Surrogate-model predictions

With ML-r2SCAN+rVV10, we obtain for MgAl$_{2}$Se$_{4}$(0001) with an AgCuS(100) overlayer a work of separation per unit area of 0.25 J m⁻². Calculations on Zr(0001) on top of CaWO$_{4}$(001) (scheelite type) with ML-r2SCAN+rVV10 (remark: this method failed a lab check: a work of adhesion's change between two substrates) yield an interface separation energy of 2.16 J m⁻². With ML-r2SCAN+rVV10, we obtain for Fm-3m Ni(111) on Pm-3m TiTc(100) a work of separation per unit area of 4.59 J m⁻². Calculations on P63/mmc Mg(10-10) on Pm-3m TbZn(100) with ML-r2SCAN+rVV10 yield a work of separation per unit area of 1.82 J m⁻². With ML-r2SCAN+rVV10, we obtain for ZnSnP$_{2}$(100) with a SrHfO$_{3}$(010) overlayer a work of separation per unit area of 0.6 J m⁻². With ML-r2SCAN+rVV10, we obtain for TbMg(100) with a Nb(110) overlayer a work of separation per unit area of 2.89 J m⁻². With ML-r2SCAN+rVV10, we obtain for Sr$_{2}$GeSe$_{4}$(100) with a TeO$_{2}$(110) overlayer a work of separation per unit area of 1.06 J m⁻². Calculations on PdSi(101) with an Al(100) overlayer with ML-r2SCAN+rVV10 yield a work of separation per unit area of 2.32 J m⁻². Calculations on Ti$_{5}$Si$_{3}$(10$\bar{1}$1) with a NdCd(110) overlayer with ML-r2SCAN+rVV10 yield a work of separation per unit area of 2.5 J m⁻². With ML-r2SCAN+rVV10, we obtain for Ir(001) on BaSO4(100) (baryte structure) (remark: this method failed a lab check: a work of adhesion's change between two substrates) an interface separation energy of 0.7 J m⁻². Calculations on HfB$_{12}$(110) with an ErMg(110) overlayer with ML-r2SCAN+rVV10 yield a work of separation per unit area of 4.4 J m⁻². With ML-r2SCAN+rVV10, we obtain for cubic SrZrO$_{3}$(110) with a Nb$_{3}$Al$_{2}$C(110) overlayer (remark: this method failed a lab check: work of separation) a work of separation per unit area of 2.01 J m⁻². Calculations on IrAs$_{3}$(110) with an AcH$_{2}$(110) overlayer with ML-r2SCAN+rVV10 (remark: this method failed a lab check: work of separation) yield a work of separation per unit area of 2.34 J m⁻². With ML-r2SCAN+rVV10, we obtain for Fd-3m LiGa(111) on F-43m CuI(111)B (remark: this method failed a lab check: work of separation) a work of separation per unit area of 0.79 J m⁻². Calculations on NbB(010) with an YGe(111) overlayer with ML-r2SCAN+rVV10 yield a work of separation per unit area of 3.12 J m⁻². With ML-r2SCAN+rVV10, we obtain for Al$_{3}$Sc(111) on top of CoSi$_{2}$(111) (fluorite type) (remark: this method has passed no lab check, and failed one on pairs that react) an interface separation energy of 2.7 J m⁻². Calculations on cubic ZnS(110) with an AlNbO$_{4}$(110) overlayer with ML-r2SCAN+rVV10 yield a work of separation per unit area of 0.67 J m⁻². Calculations on Fm-3m NaH(100) on P42/mnm Bi2MgO6(110) with ML-r2SCAN+rVV10 yield a work of separation per unit area of 3.48 J m⁻². Calculations on TiB(001) with a Na(100) overlayer with ML-r2SCAN+rVV10 yield a work of separation per unit area of 1.35 J m⁻². With ML-r2SCAN+rVV10, we obtain for Sn(110) with a LaPd$_{3}$(100) overlayer a work of separation per unit area of 2.88 J m⁻². With ML-r2SCAN+rVV10, we obtain for ScAs(100) with a TaMoN(001) overlayer a work of separation per unit area of 1.28 J m⁻². Calculations on PtGeSe(010) with a BaZrO$_{3}$(100) overlayer with ML-r2SCAN+rVV10 yield a work of separation per unit area of 0.69 J m⁻². Calculations on NbPd$_{3}$(101) with a TiSb$_{2}$(112) overlayer with ML-r2SCAN+rVV10 yield a work of separation per unit area of 3.31 J m⁻². Calculations on Lu$_{2}$Ti$_{2}$O$_{7}$(110) with a cubic TaN(100) overlayer with ML-r2SCAN+rVV10 (remark: this method failed a lab check: work of separation) yield a work of separation per unit area of 1.45 J m⁻².